Estimates, from a fitted model

Columns: ML-estimated fundamental gap [electron volts]; ML-estimated formation enthalpy [eV/atom]; ML-estimated thermal conductivity [W/mK]; ML-estimated atomic volume [Å³]
Na$_2$KAs$_{0.8}$Sb$_{0.2}$: 1.03, -0.55, 1.1, 27
MnSe$_{0.06}$S$_{1.94}$: 1.94, -0.72, 3.3, 19.1
CrBr$_4$O$_{15}$: 2.97, -0.17, 1.9, 15.8
MoSe$_4$Cl: 1.34, -0.44, 1.8, 25
In$_{0.2}$Ga$_{0.8}$NO$_{0.052}$: 2.62, -0.62, 23, 12.1
Cr$_{0.9}$Ir$_{0.1}$O$_2$: 0.62, -1.96, 10, 9.7
Rb$_2$TiCu$_2$Te$_4$: 1.31, -0.78, 0.9, 30
Zr$_{0.9}$Hf$_{0.1}$F$_4$: 8.16, -4.01, 3.2, 12.5
Lu$_2$Se$_{2.85}$S$_{0.15}$ (space group No. 166): 2.17, -2.01, 1.9, 26
BaEuMnO4: 1.57, -2.91, 2.4, 14.0
KMn$_2$Se$_2$: 2.05, -0.99, 2.2, 25
Zr$_{0.25}$Ge$_{0.75}$W$_2$O$_8$: 4.12, -2.24, 3.1, 15.9
NaNd0.8O12P4Yb0.2: 7.18, -2.78, 2.2, 13.0
RbBiP$_2$S$_6$ (space group No. 4): 2.33, -0.61, 0.77, 25
Cd$_{0.7}$Zn$_{0.3}$Se: 1.92, -0.76, 3.3, 26
K3Y0.96Ce0.04Nb2O8: 4.76, -2.89, 1.6, 16.9
KGd(SeO4)2: 4.74, -1.78, 2.3, 14.8
BaPr$_2$W$_5$O$_{14}$: 0.94, -2.62, 2.9, 13.1
LaAlS0.15O2.85: 5.16, -3.65, 6.4, 11.4
Cs$_2$Zr$_{0.1}$Sn$_{1.9}$O$_3$ (space group No. 62): 2.29, -1.67, 1.0, 26
Mn$_{0.6}$Zn$_{0.4}$SiN$_2$: 3.70, -1.02, 9, 10.7
K0.2Na0.8P4N7: 4.83, -0.59, 9, 11.4
V2Co3Cu6Sn9O27: 1.89, -1.67, 3.2, 11.6
BPbNO2: 3.25, -1.34, 2.0, 13.9